Approximate values: calculated results with some random noise added.

For the p-type Schottky barrier for a ScSn<sub>2</sub> contact to 3C-SiC(001) (remark: this method failed its lab check), the approximate r²SCAN with HSE06 band edges value is about 2.1 eV.
Modelling a WB<sub>2</sub> contact to Ge(110) (remark: this method failed its lab check) with approximate r²SCAN with HSE06 band edges, one finds that the p-type Schottky barrier is about 0.1 eV.
In this work, the p-type Schottky barrier for a NbIr<sub>3</sub> contact to GaN(000-1) (remark: this method failed its lab check) at the approximate r²SCAN with HSE06 band edges level is 1.08 eV.
Here the p-type Schottky barrier for a Ta<sub>2</sub>Si contact to Si(111), with Be segregation (remark: this method failed its lab check) is given by approximate r²SCAN with HSE06 band edges as about 0.7 eV.
For Ta<sub>5</sub>N<sub>6</sub>(10-10) (P6<sub>3</sub>/mcm) on In<sub>2</sub>O<sub>3</sub>(100) (Ia-3) (remark: this method failed a lab check: a barrier's change between two metals on one substrate), approximate r²SCAN+rVV10 with HSE06 band edges gives the p-type Schottky barrier as 3.10 eV.
Our approximate r²SCAN with HSE06 band edges estimate of the p-type Schottky barrier for a Li contact to 3C-SiC(110) (remark: this method failed its lab check) is about 1.15 eV.
The approximate r²SCAN with HSE06 band edges prediction for the p-type Schottky barrier of LuSi on Si(110), with segregated Zn (remark: this method failed its lab check) is 0.88 eV.
The table lists the approximate r²SCAN+rVV10 with HSE06 band edges p-type Schottky barrier for Ca(111) (Fm-3m) on PdSe(100) (P4<sub>2</sub>/mbc) (remark: this method failed a lab check: a barrier's change between two metals on one substrate) as about 0.12 eV.
The approximate r²SCAN with HSE06 band edges p-type Schottky barrier for an AuSn contact to GaP(001) (remark: this method failed its lab check) is about 1.07 eV.
Estimated p-type Schottky barrier for AuZn(111) (Pm-3m) on DyCl<sub>3</sub>(010) (Cmcm) (remark: this method failed a lab check: a barrier's change between two metals on one substrate; 4f levels left out) (approximate r²SCAN+rVV10 with HSE06 band edges): 4.1 eV.
For an Ag<sub>3</sub>Sn contact to c-BN(110) (remark: this method failed its lab check), the p-type Schottky barrier expected from approximate r²SCAN with HSE06 band edges is 3.83 eV.
What does approximate r²SCAN+rVV10 with HSE06 band edges give for the p-type Schottky barrier of 1L-GaS/Td-MoTe<sub>2</sub> (remark: this method failed a lab check: a barrier's change between two contacts, against spectra)? about 2.04 eV.
